At the ML-r²SCAN with HSE06's shift level, amorphous Si₀.₃₂Sb₀.₂₁S₀.₄₇ (remark: a learned potential made the glass; this method failed a lab check) shows a predicted Tauc gap of 1.41 eV.
At the ML-r²SCAN+rVV10 level, monolayer MoTe2 on Ga(010) shows a unrelaxed work of separation of 0.64 J/m².
At the ML-r²SCAN level, dilute-limit As incorporation in bcc ruthenium shows a heat of solution from its element of 0.47 eV.
At the ML-r²SCAN level, the (100) face of YBSe2Te (Cmc21) (from the bulk band edges) shows an ionization potential of 5.30 eV.
At the ML-HSE level, Mg2InVO6 (C2/c) shows a predicted band gap of 4.08 eV.
At the ML-r²SCAN level, K4CdAsP (Cm) shows a static permittivity of 9.6.
At the ML-r²SCAN+rVV10 level, amorphous Ge40Sn16Se44 (remark: a learned potential made the glass) shows a formation energy of -0.15 eV/atom.
At the ML-RPBE level, the (102) face of ordered Mg0.25Zn0.75Te (I-42m) shows an adsorption energy of H by RPBE of 1.61 eV.
At the ML-r²SCAN+rVV10 level, Ga2Al2SiSb2Te (C2) shows a shear modulus of 33.8 GPa.
At the ML-HSE level, SrCaSc2O5 (Cmcm) shows a predicted band gap of 4.63 eV.
According to ML-r²SCAN+U+rVV10 and HSE06, PaTiCl6 (P21) has an electronic permittivity of 3.41.
According to ML-r²SCAN+rVV10, GdHBrF (P21212) has a mean electron mass of 26.2 electron masses.
According to ML-HSE, Sm on Sn's site in MgSnN2 (I-42d) (remark: further charges may be stable; 4f levels left out) has a transition level above valence band (0/-1) of 0.71 eV.
At the ML-r²SCAN level, the NbB2/CdSe (10-10) contact shows an interface energy of 0.99 J/m².
At the ML-r²SCAN level, TiPd5P (P6222) shows a shear modulus of 54 GPa.
At the ML-r²SCAN level, Mg3Po3GeAs2Se4 (I-43d) shows a shear modulus of 13.2 GPa.